{"formula": "orthorhombic Sr2CaPt2", "sg": "Immm, No. 71", "case": "point defect V_Ca⁰, calcium-rich environment", "xc": "ML-r²SCAN", "formation enthalpy [eV]": 1.84}
{"formula": "Rb3Rh2O6", "sg": "R-3", "case": "neutral O vacancy, O-rich", "xc": "ML-r²SCAN", "formation enthalpy [eV]": 1.98}